Machine-learning estimates for real and hypothetical materials

Ca3Ti in contact with amorphous ZrO2; ML-r²SCAN (remark: a learned potential made the glass; this method failed a lab check); effective work function of the metal on the dielectric 3.55 eV
ZrIr3 (111) [Pm-3m]/AgInO2 (01-12) [R-3m] Schottky contact; ML-r2SCAN+rVV10 with HSE06 band edges (remark: this method failed a lab check); n-type barrier height -0.05 eV